Every entry in this file is a machine-learned estimate of what the listed functional would return, not a calculated or measured result. Some random noise has been added.

We report the ML-predicted HSE06 binding energy of the added interstitial for the defect in silicon made by adding Li at an interstitial site to a vacancy whose nearest neighbours include three In (remark: all defects neutral) as about 0.9 eV.
Modelling the interface between W(110) and N-ended tungsten carbide-type TaN(10-12) containing 2.3e14 atoms/cm² of H (remark: this method has passed no lab check, and failed one on pairs that react) with ML-predicted r2SCAN+rVV10, one finds that the work of separation after relaxation is 3.6 J/m2.
For the binding energy (drop in energy from two distant neutral defects to one neutral pair) for a complex of an interstitial Mn atom and one Mo atom in an interstitial position at nearest-neighbour separation in zinc-blende AlAs, the ML-predicted HSE06 value is about 1.42 eV.
With exchange and correlation described by ML-predicted r2SCAN, the best-site segregation energy for interstitial vanadium at the plane of contact between PtGe2 and Ge(001) (remark: an idealized interface) is -3.1 eV.
With exchange and correlation described by ML-predicted HSE06, the binding energy (neutral pair relative to its separate neutral parts, positive if bound) for the first-neighbour pair formed by one Ti atom in an interstitial position and Sb at a site normally held by O in ZnO (P63mc) is 2.3 eV.
Modelling Nb occupying one Mg site next to an interstitial O atom in MgO with ML-predicted HSE06, one finds that the pair binding strength (energy by which the neutral pair lies below its separate neutral constituents) is 5.66 eV.
Based on ML-predicted HSE06, the defect-defect binding energy for one P atom in place of a host O atom as a nearest neighbour of substitutional Br on the O site in wurtzite BeO (remark: all defects neutral) is estimated at 5.2 eV.
For a system consisting of a complex of substitutional Al on the Ti site and Zn at a site normally held by Ti at nearest-neighbour separation in TiO2 (P42/mnm) (remark: all defects neutral), the ML-predicted HSE06 binding energy is about 0.4 eV.
For the film-substrate work of separation (including relaxation, with the impurity remaining on the surface where it is more stable) of a film of In(101) on tetragonal zirconia-type HfO2(101) with 1.2e15 atoms/cm² of F at the interface (remark: not checked against measurements), ML-predicted r2SCAN yields about 1.07 J/m2.
What does ML-predicted HSE06 give for the complex binding energy (sum of the two neutral formation energies minus that of the neutral pair) of the Cd-on-Al substitution paired with H substituting for As at nearest-neighbour distance in zinc-blende AlAs? about 1.45 eV.
Checked the ML-predicted r2SCAN+rVV10 work of separation (relaxed, with the impurity staying on whichever surface gives the lower energy) for Mg(0001) on rock salt-type LiF(110) with 7.7 atoms of Si per square nanometre trapped beneath the film (remark: this method failed a lab check: a work of adhesion's change between two substrates) and got 0.7 J/m2.
The ML-predicted HSE06 pairwise binding energy for a pair of adjacent defects in wurtzite GaN comprising the W interstitial and a single Fe interstitial (remark: all defects neutral) is 2.07 eV.
